These calculated values have been blurred a little, so none is exact

[approximate HSE06] baddeleyite (ZrO2), Al on Zr's site next to Hf on Zr's site: binding energy in the neutral charge state = 0.16 eV
[approximate r2SCAN] bixbyite Sc2O3 (Ia-3), interstitial vanadium diffusion, q = +2, unpaired electrons: 3: three-dimensional migration energy = 2.68 eV
[approximate HSE06] bixbyite Y2O3, Al substituting for Y in the first coordination shell of a single O vacancy: ε(0/-1) referenced to the valence band edge = 5.16 eV
[approximate HSE06] w-AlN, nearest-neighbor pair of a Zr_Al substitution and a Si_Al substitution: energy lowering upon pairing, Si_Al(+1) + Zr_Al(-1) → Si_Al–Zr_Al(0) = 0.79 eV
[approximate HSE06] rock-salt MgO, Ti_Mg substitutional defect and an interstitial H atom on neighbouring sites: binding energy when E_F lies at mid-gap = -0.41 eV
[approximate HSE06] SiC (P63mc), O migration by the vacancy mechanism, 4H, on C's site, paired with a vacancy of C, charge 0: migration barrier (within the (0 0 1) plane) = 3.21 eV
[approximate HSE06] α-Al2O3 (R-3c), nearest-neighbor pair of a vacancy on the O site and Ge in place of one Al atom (remark: Ge_Al–v_O(-3) can rearrange into a lower defect; Ge_Al–v_O can rearrange into a lower defect; some electrons of Ge_Al(-3) may be the host's own): binding energy for Ge_Al(-3) + v_O(0) → Ge_Al–v_O(-3) = 3.35 eV
[approximate r2SCAN] hexagonal La2O3, Ti interstitial, q = +4 (remark: The lowest form's or the saddle's largest moves, in the smaller cell and then in HSE06, add up to over 0.8 Å, so HSE06's value is less sure): migration barrier (within the (0 0 1) plane) = 1.6 eV
[approximate r2SCAN] HfO2 (P21/c), Hf-site Sc with an adjacent Hf vacancy in charge state -5, monoclinic (remark: The guest and the vacancy have formal charges of one sign, so they may repel, and be kept together only by the definition): migration barrier (along [0 0 1]) = 2.2 eV
[approximate HSE06] HfZrO4 (Pc), Ta on Hf's site next to a vacancy of O, an ordered alloy (remark: some electrons of Ta_Hf–v_O(-5) may be the host's own; Ta_Hf–v_O(-5) may not be converged; some electrons of Ta_Hf(-3) may be the host's own): binding energy (positive if they attract) (Ta_Hf(-3) + v_O(-2) → Ta_Hf–v_O(-5)) = 0.35 eV
[approximate HSE06] wurtzite GaN (P63mc), complex of tin replacing a gallium atom and the nitrogen vacancy: binding energy of the +1 complex = 0.99 eV
[approximate HSE06] TiO2, vacancy-assisted In on Ti sites (with V_Ti) in the -5 charge state, anatase (remark: The guest and the vacancy have formal charges of one sign, so they may repel, and be kept together only by the definition): long-range migration barrier (along [0 1 0]) = 2.01 eV